The following values are all machine-learning estimates of the named functional's results, rather than calculations or measurements. Some random noise has been added.

In this work, the separation energy per unit area (after relaxation, impurity kept on the side that minimizes the energy) for Ir(111) on Al-terminated Ti3AlC2(0001) with an amount of C equivalent to 0.33 ML trapped beneath the film (remark: not checked against measurements) at the estimated r2SCAN level is 3.23 J m-2.
Applied to the NiAl(110)/V2C(111) boundary decorated with Cl impurities at 9.0e14 cm⁻² (remark: not checked against measurements), estimated r2SCAN gives the relaxed separation work as about 0.11 J m-2.
In the estimated r2SCAN+rVV10 description of the NiAl(110)/NiSi(111) interface after the addition of O impurities at 4.4e14 cm⁻² (remark: this method has passed no lab check, and failed one on pairs that react), the relaxed work of separation (impurity left on the energetically preferred surface) is 2.2 J m-2.
Density functional theory with estimated r2SCAN+rVV10 puts the film-substrate work of separation (including relaxation, with the impurity remaining on the surface where it is more stable) for the Rh(111)/IrO2(110) boundary decorated with a sheet density of 1.7e14 Cl atoms per cm² (remark: this method has passed no lab check, and failed one on pairs that react) at 1.9 J m-2.
The table lists the estimated r2SCAN relaxed separation energy per unit area for CoSi(001) coated with Ga(010), with N at 9.4 atoms per nm² at the boundary (remark: not checked against measurements) as 1.2 J m-2.
Going by estimated r2SCAN+rVV10, the relaxed work of adhesion for Ta(110) on Sr-terminated SrHfO3(101) with Zr impurities at 7.5e14 cm⁻² between them (remark: this method failed a lab check: a work of adhesion's change between two substrates) should be about 1.88 J m-2.
